Estimates, from a fitted model

For each compound: ML-estimated highest phonon frequency [THz]; ML-estimated Debye temperature [K]; ML-estimated average atomic volume [Å³]
Sr$_2$Fe$_{0.28}$Ni$_{0.72}$Te$_{0.91}$O$_6$, 22.5 406 12.40
Fe$_{1.03}$Te$_{0.6}$Se$_{0.4}$, 7.89 197 20.3
Fe$_2$Si$_{0.85}$Ge$_{0.15}$O$_4$, 28.6 504 10.95
Na$_3$LaS$_3$, 8.27 299 24.1
Na$_5$Be$_8$AgO$_{11}$, 34.2 552 10.97
NScMoO7, 44.3 302 15.05
PdFeO2 [R-3m], 20.5 430 11.27
Sr$_2$P$_2$S$_7$, 18.0 262 24.2